Machine-learning estimates, not calculations

[surrogate HSE06] 4H-SiC (P6₃mc, No. 186), vanadium substitutional on Si complexed with a Sn substitutional on C: pair binding energy (Sn_C× + vanadium_Si× -> (Sn_C-vanadium_Si)×, energy cost of separating the pair) = 0.94 eV
[ML-estimated HSE06] baddeleyite-type HfO₂, Si-Si pair (Si_O–Si_Hf): pair binding energy (Si_Hf× + Si_O× -> (Si_Hf-Si_O)×, energy cost of separating the pair) = 2.59 eV
[ML-estimated HSE06] wurtzite GaN (P63mc), As on N's site next to K on Ga's site: pair binding energy (As_N× + K_Ga× -> (As_N-K_Ga)×, energy cost of separating the pair) = 1.02 eV
[ML-HSE06] w-AlN, O-I pair (O_N–I_N): pair binding energy (I_N× + O_N• -> (I_N-O_N)•, energy cost of separating the pair) = 0.78 eV